Surrogate-model predictions

Formula; Functional; Remark; W_sep [J m⁻²]
K2PdCl6(110) on a CsCl(110) substrate; ML-predicted r²SCAN+rVV10; -; 0.22
ZnGeN2(010) on a Bi2O3(010) substrate; ML-predicted r²SCAN+rVV10; -; 1.06
BaSnF6(10-10) on a NaMgF3(101) substrate; ML-predicted r²SCAN+rVV10; -; 0.64
Li3P(0001) on a La2O2S(0001) substrate; ML-predicted r²SCAN+rVV10; -; 1.36
R-3m MoB2(10-11) on I41/amd YPO4(110); ML-predicted r²SCAN+rVV10; this method failed a lab check: work of separation; 1.11
Fm-3m Au(111) on Pnnm Pd2B(010); ML-predicted r²SCAN+rVV10; -; 2.41
NdPt2(110) on an OsSi(110) substrate; ML-predicted r²SCAN+rVV10; this method failed a lab check: work of separation; 3.58
Fm-3m NbN(100) on P42/n Hf3Ge(100); ML-predicted r²SCAN+rVV10; -; 2.99